wurtzite-structured ZnO(10−10)/Ir(111) interface; ML-r2SCAN+rVV10 with HSE06 band edges; n-type Schottky barrier: 0.52 eV
Rh(111) on MgGa2O4(001) (spinel structure); ML-r2SCAN+rVV10 with HSE06 band edges; n-type Schottky barrier: 1.90 eV
Ga2O3(0001) (corundum type)/Ag(111) interface; ML-r2SCAN+rVV10 with HSE06 band edges; n-type Schottky barrier: 1.97 eV
fluorite-structured CaF2(111)/Tl(0001) interface; ML-r2SCAN+rVV10 with HSE06 band edges; n-type Schottky barrier: 3.21 eV